Calculated results with some random noise added

When the Ti–Y complex (Ti(Al)–Y(Al)) in AlN is calculated with approximate HSE06, the pairing energy (neutral pair from neutral constituents, > 0 is attractive) is 0.63 eV.
We ran approximate HSE06 on the Mn–Be complex (Mn(Ga)–Be(i)) in GaN and found that its pairing energy (Fermi level in the middle of the gap, > 0 is attractive) is 1.43 eV.
We ran approximate HSE06 on Mg on Al's site next to Si on Al's site in alpha-Al2O3 in R-3c (remark: some electrons of Mg_Al–Si_Al(-4) may be the host's own; some electrons of Si_Al(-3) may be the host's own) and found that its pairing energy (Fermi level at the conduction band minimum, > 0 is attractive) is -0.61 eV.